Machine-learning estimates, not calculations

Q: What does surrogate HSE06 give for the 1NN complex of Nb substituting for Al with a single Cu interstitial in alpha-Al2O3 [R-3c]?
A: The complex binding energy for total charge -3 is 1.13 eV.

Q: What does ML-predicted HSE06 give for the In_Hf-P_Hf complex in monoclinic HfO2 [P21/c]?
A: The complex binding energy, In_Hf(+1) + P_Hf(+1) → In_Hf–P_Hf(+2) is 0.49 eV.

Task: estimate the ML-estimated HSE06 result for the Be_Ga substitutional defect directly beside a single K interstitial in wurtzite GaN [P63mc].
Answer: equilibrium binding energy at the valence band's top 0.49 eV

Task: estimate the estimated r2SCAN result for vanadium hopping between interstitial positions in 3C-SiC [#216] (q=+1).
Answer: migration barrier 2.79 eV

Q: What does ML-estimated HSE06 give for the Sn-on-Cd substitution and Cu at an interstitial site side by side in zinc-blende CdTe (remark: shallow levels aren't counted)?
A: The ε(+3/+1) − E_V is 0.48 eV.

Q: What does ML-predicted HSE06 give for I occupying one O site next to In occupying one Ti site in anatase TiO2 (remark: shallow levels aren't counted)?
A: The +4/+2 thermodynamic level below the CBM is 2.76 eV.

Q: What does ML-predicted HSE06 give for the 1NN complex of W on the La sublattice with the Na-on-La substitution in hexagonal La2O3 [P-3m1]?
A: The energy lowering upon pairing, Na_La(-2) + W_La(+2) → Na_La–W_La(0) is 0.75 eV.

Q: What does surrogate HSE06 give for the H_i-N_i pair in α-quartz SiO2 (remark: shallow levels aren't counted)?
A: The position of the 0/-2 level above the VBM is 7.14 eV.

Q: What does ML-HSE06 give for a complex of vanadium at a substitutional site and niobium at a substitutional site in carbon [Fd-3m, cubic]?
A: The pair binding energy (isolated defects minus complex) for (Nb_C–vanadium_C)^{+1} from Nb_C^{+1} + vanadium_C^{0} is 1.04 eV.

Task: estimate the surrogate HSE06 result for Cl on O's site next to interstitial Be in wurtzite ZnO.
Answer: binding energy when E_F lies at the conduction band's bottom -0.64 eV

Q: What does estimated HSE06 give for Y on Al's site next to interstitial Ni in wurtzite AlN?
A: The fixed-charge binding energy for Y_Al(0) + Ni_i(+1) → Y_Al–Ni_i(+1) is 0.27 eV.

Task: estimate the estimated HSE06 result for interstitial O adjacent to one Nb atom in place of a host Ga atom in beta-Ga2O3 (remark: shallow levels aren't counted).
Answer: position of the +2/0 level above the VBM 2.14 eV

Q: What does estimated HSE06 give for B replacing a Hf atom next to Ge in place of one Hf atom in hafnon, HfSiO4 (remark: shallow levels aren't counted)?
A: The 0/-1 thermodynamic level (from VBM) is 1.12 eV.

Task: estimate the estimated HSE06 result for the N_i-O_i complex in alpha-Ge (remark: shallow levels aren't counted).
Answer: +1/0 level, VBM-referenced 0.61 eV

Q: What does ML-estimated HSE06 give for Mg replacing a Zr atom next to W replacing a Zr atom in monoclinic ZrO2 [P21/c]?
A: The binding energy evaluated at mid-gap is 1.09 eV.

Q: What does ML-predicted HSE06 give for Na substituting for Zr adjacent to an interstitial H atom in HfZrO4 [Pc] (an ordered alloy)?
A: The complex binding energy, Na_Zr(-1) + H_i(+1) → Na_Zr–H_i(0) is 0.73 eV.